* Mg<sub>5</sub>Ga<sub>2</sub> deposited on ZnO(0001): ML-r²SCAN with HSE06 band edges (remark: this method failed a lab check) n-SBH -0.48 eV
* NbRh on ZnS(110): ML-r²SCAN with HSE06 band edges (remark: this method failed a lab check) n-SBH 1.25 eV
* Sc<sub>5</sub>Sn<sub>3</sub> deposited on Si(110): ML-r²SCAN with HSE06 band edges (remark: this method failed a lab check) n-SBH 0.27 eV
* Pt deposited on SiGe(110): ML-r²SCAN with HSE06 band edges (remark: this method failed a lab check) n-SBH 0.83 eV
* Pt<sub>3</sub>In deposited on Si(111), with Zr segregation: ML-r²SCAN with HSE06 band edges (remark: this method failed a lab check) n-SBH 0.62 eV
* Sc<sub>2</sub>Pt deposited on diamond(100): ML-r²SCAN with HSE06 band edges (remark: this method failed a lab check) n-SBH 4.12 eV
* TiCr<sub>2</sub> deposited on CdSe(0001): ML-r²SCAN with HSE06 band edges (remark: this method failed a lab check) n-SBH -0.45 eV
* WSi<sub>2</sub> deposited on N-terminated diamond(111): ML-r²SCAN with HSE06 band edges (remark: this method failed a lab check) n-SBH 1.17 eV
* TiRh<sub>3</sub> deposited on AlN(10-10): ML-r²SCAN with HSE06 band edges (remark: this method failed a lab check) n-SBH 2.94 eV
* Ag3Sn on β-Ga2O3(001): ML-r²SCAN with HSE06 band edges (remark: this method failed a lab check) n-SBH 1.05 eV
* Mo<sub>5</sub>Si<sub>3</sub> deposited on AlN(000-1): ML-r²SCAN with HSE06 band edges (remark: this method failed a lab check) n-SBH 2.38 eV
* RhGe deposited on ZnTe(001): ML-r²SCAN with HSE06 band edges (remark: this method failed a lab check) n-SBH 1.27 eV
* CoGa3 on Si(110): ML-r²SCAN with HSE06 band edges (remark: this method failed a lab check) n-SBH 0.55 eV
* ErPt3 on 4H-SiC(000-1): ML-r²SCAN with HSE06 band edges (remark: this method failed a lab check; 4f levels left out) n-SBH 1.17 eV
* ZrGa2 on AlP(001): ML-r²SCAN with HSE06 band edges (remark: this method failed a lab check) n-SBH 0.47 eV
* RuGa deposited on β-Ga<sub>2</sub>O<sub>3</sub>(100): ML-r²SCAN with HSE06 band edges (remark: this method failed a lab check) n-SBH 0.43 eV